Rough figures, taken from calculations and perturbed at random.

With approximate HSE06, the E_rel of an interstitial in bulk Si vs. the main interface site for the Na interstitial at the interface between the Si layer and the underlying Si0.75Ge0.25(001) (1.66×10¹⁴ cm⁻²) (remark: the alloy is an ordered stand-in) is 0.14 eV.
System: the AlAs/GaAs(001) heterostructure with an interfacial As atom replaced by Te (1.56×10¹⁴ cm⁻²); functional: approximate r2SCAN; energy at the As site in bulk AlAs relative to the main interface site: 0.02 eV.
If you need the energy with respect to the principal interfacial site when replacing As in the eighth atomic plane of GaAs for the In0.25Ga0.75As/GaAs(001) heterostructure with an interfacial As atom replaced by O (1.56×10¹⁴ cm⁻²), approximate r2SCAN gives 0.3 eV.
Note on tin incorporated on aluminum, gallium or indium sites at the interface between In0.5Al0.5As and the In0.5Ga0.5As(001) substrate (1.44×10¹⁴ cm⁻²): energy on the Ga site in the fourth atomic layer of In0.5Ga0.5As relative to the main interface site with approximate HSE06 is about 0.02 eV.
Based on approximate r2SCAN, the energy at the Ge site in bulk Si0.5Ge0.5 relative to the main interface site for the Si0.5Ge0.5/Ge(001) heterojunction with an interfacial Ge or Si atom replaced by B (1.55×10¹⁴ cm⁻²) (remark: the alloy is an ordered stand-in) is estimated at 0.1 eV.
We report the approximate HSE06 substitutional impurity energy on the aluminum site in the second atomic plane of Al0.25Ga0.75N, referenced to the principal interface site for Al- or Ga-site B at the Al0.25Ga0.75N-on-GaN(0001) interface (2.85×10¹⁴ cm⁻²) as about 0.0 eV.
The approximate HSE06 prediction for the substitutional impurity energy on the phosphorus site in the second atomic plane of InP, referenced to the principal interface site of As- or P-site S at the In0.5Ga0.5As-on-InP(001) interface (1.43×10¹⁴ cm⁻²) is 0.0 eV.
In the approximate HSE06 description of Mg in place of Ga at the interface of InAs on GaSb(001) (1.33×10¹⁴ per cm²), the energy at the Ga site in bulk GaSb relative to the main interface site is about 0.06 eV.
